A fitted model's guesses for possibly hypothetical materials (not first-principles results)

When nickel replacing bismuth (Ni_Bi) in anti-Ruddlesden–Popper Ca4Bi2O is calculated with ML-r2SCAN+rVV10 with HSE06 band edges (remark: further charges may be stable), the (0/1−) level relative to the valence band maximum is 0.41 eV.
We ran ML-r2SCAN+rVV10 on a-Y38Te16Se46 (at.%) (remark: a learned potential made the glass) and found that its mass density ρ_m is 5.26 g/cm^3.
When a (100)-oriented surface of FeNi9Al2 intermetallic [P4/mmm, #123] is calculated with ML-r2SCAN, the surface energy per unit area is 2.51 J m⁻².
We ran ML-HSE06+D3 on Tl2Na2Cu2Te3 (thallium sodium copper telluride) [I-4m2, #119] and found that its estimated VBM–CBM gap is 0.88 eV.